These notes report only estimates from a machine-learned model of what the named methods would give, not calculations or measurements. Some random noise has been added.

Checked the ML-estimated HSE06 defect-defect binding energy for interstitial H as a nearest neighbour of the Na_i defect in silicon (remark: all defects neutral) and got 1.18 eV.
The short answer is that the ML-estimated HSE06 neutral complex binding energy for silicon with an interstitial Zn atom sitting right next to one Zn atom in an interstitial position is about 0.7 eV.
The value we adopt for the ML-estimated HSE06 defect-pair binding energy (all species neutral, positive for attraction) of an interstitial H atom immediately neighbouring one S atom in place of a host Si atom in SiGe (F-43m) is about 2.2 eV.
The table lists the ML-estimated HSE06 neutral-pair binding energy for the first-neighbour pair formed by one Hf atom in an interstitial position and N on the Si sublattice in Si (Fd-3m) as 2.4 eV.
The cluster binding energy (isolated neutral vacancy and dopants minus the neutral cluster) for the vacancy-dopant cluster Sn2P2V in germanium, according to ML-estimated HSE06, is 4.0 eV.
Density functional theory with ML-estimated HSE06 puts the interstitial-to-cluster binding energy for an extra C atom between lattice sites held at the vacancy-centred Sn2V cluster in silicon (remark: all defects neutral) at about 5.09 eV.
The entry for the complex formed when a single Hf interstitial joins a dopant-vacancy complex of composition Be4V in Si (Fd-3m) records the ML-estimated HSE06 capture energy (drop in energy on adding one neutral interstitial to the neutral cluster) as about 2.17 eV.
As for an interstitial Ta atom in the first coordination shell of an interstitial Mo atom in germanium, the binding energy (neutral pair relative to its separate neutral parts, positive if bound) with ML-estimated HSE06 comes out at about 1.36 eV.
